| compound | symmetry | functional | result |
|---|---|---|---|
| Cd₂Mg₃Si₂As₆ | P-1 | ML-r²SCAN+rVV10 | shear modulus 25.9 GPa |
| Be₂AgRb₃Br₈ | P-3m1 | ML-r²SCAN | mean electron effective mass 0.39 electron masses |
| ZrSrBaF₈ | C2/m | ML-r²SCAN | hole mass 12.1 m_e |
| Zr2V3 | Fdd2 | ML-r²SCAN | bulk modulus 101 GPa |